Surrogate-model predictions for materials that may not exist:

[ML-r2SCAN with HSE06 band edges] GaAs(001) contacted by YRh5 (remark: this method failed a lab check): electron injection barrier = 0.57 eV
[ML-r2SCAN+rVV10] PmYSe3 (promethium yttrium selenide) [#12], (30-1) facet (remark: 4f levels left out): VBM depth below vacuum = 5.65 eV